Learned estimates of DFT results for materials that may not exist (not first-principles results):

formula  space group  case  method  remark  result
C₂₈H₂₀Cl₆N₄  P1̄  -  ML-r2SCAN+rVV10  -  effective mass of a hole (m*h) 6.0 m₀
Cu6Hg3As4S12  R3  Ge on As's site  ML-r2SCAN with HSE06 band edges  further charges may be stable  (0/-1) CTL above the VBM 0.03 eV